Learned estimates of DFT results for materials that may not exist (not calculations):

Calculations on orthorhombic Al₂₃NaO₃₄ in Amm2 with ML-HSE06 yield a total (electronic + ionic) dielectric constant of 10. With ML-r2SCAN and r2SCAN+rVV10, we obtain for AgO3NH4I in P-1 a total (electronic + ionic) dielectric constant of 7. With ML-r2SCAN and r2SCAN+rVV10, we obtain for tetragonal MoCu₂Se₄ in I-42m a total (electronic + ionic) dielectric constant of 9. Calculations on tetragonal InSrI₂F in P4/nmm with ML-r²SCAN yield a total (electronic + ionic) dielectric constant of 22. Calculations on tetragonal MoInBa₂O₆ in I4/mmm with ML-r2SCAN+U and HSE06 yield a total (electronic + ionic) dielectric constant of 29. Calculations on tetragonal V₂Ca₃O₈ in I4₁22 with ML-r2SCAN, with HSE06's ε∞ yield a total (electronic + ionic) dielectric constant of 12. With ML-r2SCAN and r2SCAN+rVV10, we obtain for triclinic HgCuGa₃Be₂Te₁₀ in P-1 a total (electronic + ionic) dielectric constant of 15. With ML-r2SCAN+U and HSE06, we obtain for tetragonal HfMnBa₂O₆ in I4/mmm a total (electronic + ionic) dielectric constant of 31. With ML-HSE06, we obtain for hexagonal LiSrBSe₃ in P6₃/m a total (electronic + ionic) dielectric constant of 10. Calculations on tetragonal Bi₂NCl₃ in I4₁/a with ML-r2SCAN and HSE06 yield a total (electronic + ionic) dielectric constant of 22. With ML-r2SCAN and r2SCAN+rVV10, we obtain for orthorhombic ZnCaBaSe₃ in Cmcm a total (electronic + ionic) dielectric constant of 12. With ML-HSEsol, we obtain for orthorhombic CrAuGeS₃ in Cmcm a total (electronic + ionic) dielectric constant of 24. Calculations on triclinic Ag₃GaAl₆Na₄S₁₄ in P-1 with ML-r²SCAN yield a total (electronic + ionic) dielectric constant of 8. With ML-r2SCANh, we obtain for YSbO4 in P4/nbm a total (electronic + ionic) dielectric constant of 14. Calculations on triclinic W₈AgCa₅Ba₂O₃₂ in P1 with ML-r2SCAN+U and HSE06 yield a total (electronic + ionic) dielectric constant of 13. Calculations on InAl2As3 in Cc with ML-r2SCANh yield a total (electronic + ionic) dielectric constant of 11. Calculations on orthorhombic RbCs₂SiF₇ in Cmmm with ML-r²SCAN yield a total (electronic + ionic) dielectric constant of 6.5. With ML-r²SCAN, we obtain for rhombohedral Al₂Mg₃O₆ in R-3m a total (electronic + ionic) dielectric constant of 8. With ML-r²SCAN, we obtain for orthorhombic CeSr₂O₄ in Pbam a total (electronic + ionic) dielectric constant of 16. With ML-r²SCAN, we obtain for Sr3Sc3Zr2TaO14 in Fdd2 a total (electronic + ionic) dielectric constant of 29. With ML-r2SCAN and r2SCAN+rVV10, we obtain for Au2TcS3 in Cmc21 a total (electronic + ionic) dielectric constant of 11. Calculations on Na5AlIn4W2O16 in P42/mnm with ML-r²SCAN yield a total (electronic + ionic) dielectric constant of 20. Calculations on tetragonal Al₆Ge₄O₁₅ in I-42d with ML-r²SCAN yield a total (electronic + ionic) dielectric constant of 8. With ML-r²SCAN, we obtain for orthorhombic Ga₂NbLaSi₄O₁₅ in Pnnm a total (electronic + ionic) dielectric constant of 10. Calculations on Na2Te in Fm-3m with ML-r²SCAN yield a total (electronic + ionic) dielectric constant of 6.4. With ML-r2SCAN and r2SCAN+rVV10, we obtain for AgSc5Te4Se4 in P-42m a total (electronic + ionic) dielectric constant of 17. With ML-r²SCAN, we obtain for orthorhombic In₃SiTe₂S₂ in Cmm2 a total (electronic + ionic) dielectric constant of 17. Calculations on monoclinic TcO₃F in P2/c with ML-r2SCAN and r2SCAN+rVV10 yield a total (electronic + ionic) dielectric constant of 7. Calculations on monoclinic MoGa₂O₅ in P2/c with ML-r²SCAN yield a total (electronic + ionic) dielectric constant of 22. With ML-r²SCAN, we obtain for monoclinic Tb₄P₂Se₃ in C2/m a total (electronic + ionic) dielectric constant of 17. Calculations on orthorhombic BiVMnO₆ in Pbcn with ML-r2SCAN+U, with HSE06's ε∞ yield a total (electronic + ionic) dielectric constant of 49. Calculations on CsTlI2Cl8 in C2/c with ML-r2SCAN and r2SCAN+rVV10 yield a total (electronic + ionic) dielectric constant of 10.